Surrogate-model predictions

compound; theory; remark; result
film of ditantalum boride (101) (I4/mcm) on hafnium tritelluride (001) (P2_1/m); ML-estimated r2SCAN+rVV10; -; interface separation energy 2.17 J/m^2
C49-structured hafnium disilicide (101) with a Cu3Au(111) overlayer; ML-estimated r2SCAN+rVV10; this method has passed no lab check, and failed one on pairs that react; work of interfacial separation per unit area 2.67 J/m^2
film of tin disulfide (0001) (P-3m1) on RbHgF3(110) (Pm-3m); ML-estimated r2SCAN+rVV10; -; interface separation energy 0.21 J/m^2
film of potassium fluoride (100) (Fm-3m) on Nb2Se9(001) (P-1); ML-estimated r2SCAN+rVV10; -; interface separation energy 0.17 J/m^2
film of scandium borate (10-14) (R-3c) on magnesium telluride (10-10) (P6_3mc); ML-estimated r2SCAN+rVV10; -; interface separation energy 0.85 J/m^2
Im-3m Ta(110) on I4/m Ti5Se4(100); ML-estimated r2SCAN+rVV10; -; interface separation energy 1.94 J/m^2
Al-terminated 211 MAX-structured Ta2AlC(0001) with an iridium(001) overlayer; ML-estimated r2SCAN+rVV10; this method has passed no lab check, and failed one on pairs that react; work of interfacial separation per unit area 5.86 J/m^2
film of barium telluride (100) (Fm-3m) on indium niobate (010) (P2/c); ML-estimated r2SCAN+rVV10; -; interface separation energy 1.27 J/m^2
film of V3B2(201) (P4/mbm) on scandium trialuminide (100) (Pm-3m); ML-estimated r2SCAN+rVV10; -; interface separation energy 3.73 J/m^2
film of molybdenum disilicide (101) (I4/mmm) on Cu6Sn5(001) (C2/c); ML-estimated r2SCAN+rVV10; -; interface separation energy 2.37 J/m^2
film of lanthanum dihydride (110) (Fm-3m) on platinum(110) (Fm-3m); ML-estimated r2SCAN+rVV10; -; interface separation energy 4.01 J/m^2
P21/m HfTe3(001) on Pnma Sr3GeO(100); ML-estimated r2SCAN+rVV10; this method failed a lab check: work of separation; interface separation energy 1.16 J/m^2
film of NbGa3(112) (I4/mmm) on NdSF(001) (P4/nmm); ML-estimated r2SCAN+rVV10; this method failed a lab check: work of separation; interface separation energy 1.08 J/m^2
film of tantalum(100) (Im-3m) on tungsten disilicide (001) (I4/mmm); ML-estimated r2SCAN+rVV10; -; interface separation energy 5.07 J/m^2
film of calcium(111) (Fm-3m) on La2GeI2(0001) (R-3m); ML-estimated r2SCAN+rVV10; this method failed a lab check: work of separation; interface separation energy 0.61 J/m^2
film of ThRh3(110) (Pm-3m) on indium nitride (11-20) (P6_3mc); ML-estimated r2SCAN+rVV10; this method failed a lab check: work of separation; interface separation energy 2.78 J/m^2
Im-3m V(111) on P4/mmm TaRu(111); ML-estimated r2SCAN+rVV10; -; interface separation energy 5.36 J/m^2
film of Pt3Ge(101) (I4/mcm) on molybdenum(110) (Im-3m); ML-estimated r2SCAN+rVV10; -; interface separation energy 4.61 J/m^2
film of dinickel boride (101) (I4/mcm) on tantalum(100) (Im-3m); ML-estimated r2SCAN+rVV10; -; interface separation energy 5.33 J/m^2
film of tungsten diboride (10-12) (P6_3/mmc) on lead zirconate (011) (Pbam); ML-estimated r2SCAN+rVV10; this method failed a lab check: work of separation; interface separation energy 1.62 J/m^2
P21/m Nb2Se3(10-1) on P4/ncc Sr3SiO5(110); ML-estimated r2SCAN+rVV10; this method failed a lab check: work of separation; interface separation energy 0.99 J/m^2
film of LaCd(110) (Pm-3m) on niobium digermanide (10-10) (P6_222); ML-estimated r2SCAN+rVV10; -; interface separation energy 2.58 J/m^2
film of thallium tetrafluoroaluminate (001) (P4/mmm) on lanthanum stannate (100) (Fd-3m); ML-estimated r2SCAN+rVV10; -; interface separation energy 1.34 J/m^2
P63/mmc Tm(10-10) on P4/nmm LaSF(101); ML-estimated r2SCAN+rVV10; this method failed a lab check: work of separation; interface separation energy 2.17 J/m^2